This document contains no calculations or measurements, only machine-learned estimates of what each named method would give. Some random noise has been added.

Going by surrogate r2SCAN meta-GGA, the relaxed work of adhesion for Cr (110) on Ta2C (0001) with Ti at 0.62 monolayer coverage where the two meet (remark: not checked against measurements) should be 4.5 J m⁻².
Here the interfacial work of separation (both surfaces relaxed, impurity retained by the one that binds it more strongly) for C-ended W2C (110) covered first with F at 2/3 monolayer coverage and then with K (110) (remark: not checked against measurements) is given by surrogate r2SCAN meta-GGA as 1.0 J m⁻².
For an extra Ta atom between lattice sites at the interface of Ni3Ge on Ge (100) (remark: an idealized interface), we find the surrogate r2SCAN meta-GGA segregation energy (dopant energy at the best interface site minus that inside the semiconductor) to be -3.4 eV.
The surrogate HSE06 hybrid DFT prediction for the E_bind (isolated defects minus complex) for neutral defects of the Ni(Si)–Zr(Si) center in elemental silicon is 1.9 eV.
Turning to substitutional Ca on the Si site paired with substitutional Cu on the Si site in zinc-blende SiGe (an ordered alloy), the surrogate HSE06 hybrid DFT binding energy (positive if they attract) (between neutral defects) amounts to 1.0 eV.
With surrogate HSE06 hybrid DFT, the association energy (neutral pair from neutral constituents, positive = bound) for H on Ge's site next to Li on Ge's site in zinc-blende SiGe (F-43m, an ordered alloy) is 1.9 eV.
The surrogate HSE06 hybrid DFT result for the binding energy (cost of moving the two defects far apart, all species neutral) of the Cr adatom next to an added Au atom on top of the layer in single-layer WSe2 is 2.0 eV.
The surrogate r2SCAN+rVV10 interfacial work of separation (both surfaces relaxed, impurity retained by the one that binds it more strongly) for Pd (001) on RuO2 (100) with 0.91 ML of O trapped beneath the film (remark: this method has passed no lab check, and failed one on pairs that react) is 1.69 J m⁻².
The entry for Rh (111) on rutile-structured TiO2 (101) with S at a coverage of 0.40 ML where the two meet (remark: this method failed a lab check: a work of adhesion's change between two substrates) records the surrogate r2SCAN+rVV10 interfacial work of separation (both surfaces relaxed, impurity retained by the one that binds it more strongly) as 0.4 J m⁻².
Our surrogate HSE06 hybrid DFT estimate of the binding energy of the complex for neutral defects (positive = bound) for Bi on Si's site next to Pt on Si's site in diamond cubic Si (Fd-3m) is 1.17 eV.
At the surrogate HSE06 hybrid DFT level, the E_bind for neutral defects (isolated defects minus complex) for a vacancy of Zn next to interstitial O in InGaZnO4 (P2/m, an ordered alloy) is about 1.87 eV.
For the relaxed separation energy per unit area for the Pt (111)-on-α-cristobalite-structured SiO2 (101) interface carrying S at 1/3 monolayer coverage (remark: not checked against measurements), the surrogate r2SCAN meta-GGA value is 0.01 J m⁻².
For the separation energy per unit area (after relaxation, impurity kept on the side that minimizes the energy) of the Ag (111)/Ti2N (101) boundary decorated with O impurities at 4.4e14 cm⁻² (remark: not checked against measurements), surrogate r2SCAN meta-GGA yields 1.1 J m⁻².
With the surrogate r2SCAN meta-GGA functional, the segregation energy for the Fe interstitial at the interface between VRh3 and Si (111) (remark: an idealized interface) works out to -1.93 eV.
